Estimated by a model fitted to DFT

P63/mmc Be(10-10) on Fm-3m ThN(100); estimated r2SCAN+rVV10; W_sep: 2.94 J m-2
Zn(0001) on AlPO4(10−12) (berlinite structure); estimated r2SCAN+rVV10 (remark: this method failed a lab check: a work of adhesion's change between two substrates); W_sep: 0.28 J m-2
cubic Ir (100) on hexagonal Ho (0001); estimated r2SCAN+rVV10; W_sep: 5.36 J m-2
orthorhombic PtSi (011) on monoclinic Ag2SiS3 (10-1); estimated r2SCAN+rVV10 (remark: this method failed a lab check: work of separation); W_sep: 0.81 J m-2
cubic SrF2 (110) on orthorhombic InVO4 (001); estimated r2SCAN+rVV10; W_sep: 1.3 J m-2
cubic GeTe (100) on defect chalcopyrite ZnIn2Te4 (100); estimated r2SCAN+rVV10; W_sep: 0.28 J m-2
hexagonal SrPd5 (10-10) on oP10-CrB4 (101); estimated r2SCAN+rVV10; W_sep: 3.32 J m-2
cubic ScAs (100) on cubic Yb (111); estimated r2SCAN+rVV10; W_sep: 1.56 J m-2
β-Mo2N (100) on chalcopyrite MgGeP2 (001); estimated r2SCAN+rVV10 (remark: this method failed a lab check: work of separation); W_sep: 2.5 J m-2
orthorhombic Sc2Se3 (001) on pyrochlore La2Zr2O7 (110); estimated r2SCAN+rVV10; W_sep: 0.8 J m-2
Fd-3m ZrW2(110) on C2/m NbTe2(10-1); estimated r2SCAN+rVV10; W_sep: 2.25 J m-2
β-WP2 (010) on orthorhombic ZnGeN2 (010); estimated r2SCAN+rVV10 (remark: this method failed a lab check: work of separation); W_sep: 1.64 J m-2